Estimated by a model fitted to DFT

Interstitial Cr with charge +1 in Y3Al5O12 (Ia-3d) (garnet) was studied in ML-HSE06, where its diffusion barrier equals 0.79 eV.

Within ML-estimated HSE06, the nearest-neighbour configuration of the P_N substitutional defect and substitutional S on the O site in orthorhombic Si2N2O is found to have a binding energy (positive if they attract) (between neutral defects) of 0.1 eV.

Mo in place of one In atom next to a H interstitial in cubic In2O3 was studied in estimated HSE06, where its energy gain upon Mo_In(+1) + H_i(+1) → Mo_In–H_i(+2) equals -0.3 eV.

Within ML-predicted HSE06, Mg at a site normally held by Si next to P at a site normally held by O in α-quartz SiO2 is found to have a binding energy of the -2 complex of 0.61 eV.

Within ML-estimated HSE06, the interstitial Sn atom carrying total charge +2 in ZrSiO4 (I41/amd) (zircon-type) is found to have a diffusion barrier of 0.66 eV.

Within ML-estimated r2SCAN, Ni migration by the vacancy mechanism in TiN (Fm-3m) (rock-salt, on N's site, paired with a vacancy of N) is found to have a long-range migration barrier of 3.51 eV.

Within estimated HSE06, the Hf_Ga-Ta_Ga complex in wurtzite GaN (P63mc) (remark: shallow levels aren't counted) is found to have a ε(+2/+1) − E_V of 2.37 eV.

Within ML-HSE06, vacancy-mediated Sn_Ge (V_Ge partner), q = -2 in Ge (Fd-3m) (diamond-cubic) is found to have a kinetic barrier to long-range diffusion of 1.18 eV.

Within ML-predicted HSE06, the Cu_i-N_i complex in monoclinic ZrO2 (remark: shallow levels aren't counted) is found to have a location of ε(+3/+2) above the valence band edge of 1.95 eV.

Au(N) diffusing via V(N) in TaN (P-6m2) (WC-type) was studied in ML-estimated r2SCAN, where its migration barrier equals 4.94 eV.

Within ML-predicted HSE06, In at a Ti site paired with interstitial Cr in rutile TiO2 (P42/mnm) is found to have a complex binding energy for total charge 0 of 0.21 eV.

The Fe_Al-Ga_O pair in θ-Al2O3 (C2/m) was studied in estimated HSE06 (remark: shallow levels aren't counted), where its -1/-2 level relative to the VBM equals 5.15 eV.

The Fe interstitial in the +3 charge state in 4H-SiC was studied in ML-predicted HSE06, where its energy barrier for diffusion (excluding formation) equals 2.88 eV.

Within ML-HSE06, a C interstitial beside Cl on the Si site in silicon is found to have a binding energy of the +1 complex of 2.92 eV.

Within ML-estimated HSE06, an interstitial Be atom adjacent to N substituting for O in monoclinic HfO2 is found to have a pair binding energy (N_O(+4) + Be_i(+2) → N_O–Be_i(+6)) of -1.34 eV.

Within ML-predicted HSE06, N_F–V_F pair in charge state +1 in fluorite CaF2 is found to have a kinetic barrier to long-range diffusion of 1.41 eV.

As occupying one Zn site with Na at an interstitial site as its nearest neighbour in ZnTe (F-43m) was studied in ML-predicted HSE06 (remark: shallow levels aren't counted), where its thermodynamic charge transition level (+1/0) from the valence band equals 0.73 eV.

Within ML-predicted r2SCAN, B on interstitial sites carrying total charge +1 in wurtzite ZnO is found to have a migration barrier of 1.13 eV.

Within surrogate HSE06, a Te atom occupying an O site beside N replacing an O atom in HfZrO4 (Pc) (an ordered alloy) is found to have a complex binding energy with E_F at the host's own trapped hole's level of -3.04 eV.

Within ML-estimated HSE06, P occupying one La site with one Al atom in place of a host La atom as its nearest neighbour in hexagonal La2O3 (remark: shallow levels aren't counted) is found to have a thermodynamic +2/0 level above the valence band of 3.79 eV.

W_C bound to a nearest-neighbour C vacancy with charge -2 in C (Fd-3m) (diamond-cubic) was studied in ML-HSE06, where its diffusion barrier equals 7.96 eV.

One As atom in place of a host Te atom paired with a single Cl interstitial at nearest-neighbour distance in cubic CdTe was studied in surrogate HSE06, where its association energy for As_Te(-1) + Cl_i(-1) → As_Te–Cl_i(-2) equals -0.14 eV.

Ag on Mg's site next to C on O's site in rock-salt MgO was studied in ML-HSE06 (remark: shallow levels aren't counted), where its transition level above valence band (+1/0) equals 2.87 eV.

Within estimated HSE06, interstitial copper beside silver in place of one scandium atom in cubic Sc2O3 (Ia-3) (remark: shallow levels aren't counted) is found to have a +1/0 thermodynamic level (from VBM) of 1.49 eV.